Estimates for ideal, clean interfaces

According to surrogate r²SCAN+rVV10, orthorhombic PbBr₂ (100) on cubic Ge (110) has an ideal work of separation of 0.52 J/m2. According to surrogate r²SCAN+rVV10, TiAl(101) on LaB6(111) (calcium hexaboride structure) (remark: this method has passed no lab check, and failed one on pairs that react) has an ideal work of separation of 2.81 J/m2.